Predictions of a model fitted to DFT for possibly hypothetical materials:

Task: estimate the ML-r²SCAN+rVV10 with HSE06 band edges result for Cu2HgGeS4 (001) deposited on t-ZrO2 (100), fit 2.
Answer: E_v(Cu2HgGeS4) - E_v(ZrO2) 2.39 eV

Task: estimate the ML-r²SCAN+rVV10 with HSE06 band edges result for molybdite-structured MoO3 (100) covered by CuZn (110).
Answer: Φ_Bn 0.38 eV

Task: estimate the ML-r²SCANh result for RaMg3CN4 (Cm).
Answer: optical dielectric constant 4.35

Task: estimate the ML-r2SCAN result for orthorhombic Hf3LaGeP (Pnnm).
Answer: direction-averaged coefficient of linear thermal expansion (CLTE) at 300 K 8.3 10⁻⁶/K

Task: estimate the ML-r2SCAN result for monoclinic cesium hexafluoroaluminate (P2_1/c).
Answer: r2SCAN-BTE orientationally averaged lattice thermal conductivity at 300 K in the isotopically pure limit 0.61 W/m-K

Q: What does ML-r²SCAN+rVV10 give for tetragonal BiSrO2Cl(110) (I4mm)?
A: The surface energy is 0.72 J/m^2.

Task: estimate the ML-r²SCAN, quasi-harmonic to first order result for cubic InCu4Mn (F-43m).
Answer: average linear CTE at 300 K (r2SCAN) 16.8 10⁻⁶/K

Q: What does ML-r2SCAN give for tetragonal CoY2Ti3 (P4_1)?
A: The predicted band gap E_g is 0.00 eV.

Q: What does ML-r²SCAN+rVV10 give for triclinic AlCdKTe3 (P-1)?
A: The heat of formation is -0.76 eV atom⁻¹.

Q: What does ML-r²SCAN+rVV10 give for monoclinic Ta3AcO9(101) (P2_1)?
A: The VBM depth below vacuum is 6.68 eV.

Q: What does ML-HSE06 give for amorphous Sb59Ti41 oxynitride with 32% N (remark: a learned potential made the glass)?
A: The predicted E_g including tail states is 2.63 eV.

Q: What does ML-r2SCAN give for a-S47Si31Se13Ge9 (remark: a learned potential made the glass)?
A: The total dielectric constant (electronic + ionic) is 6.30.